ML-r2SCAN gives ZnVO3 (#2) a modulus of elasticity in shear of 55 GPa.
ML-r2SCAN predicts that a dilute Ni solute in Ru (P63/mmc) has an enthalpy of solution from the pure element of 0.5 eV.
ML-HSE06 + SOC predicts that the GaAs0.5625Sb0.4375–In0.1875Al0.8125As heterointerface, pseudomorphic on GaAs(001) (remark: this method failed a lab check) has a valence band offset ΔE_v (positive if lower in the second layer) of 1.0 eV.
ML-RPBE predicts that the (310) facet of Ba3PdCd3 (#12) has a RPBE adsorption energy of CO of -0.8 eV.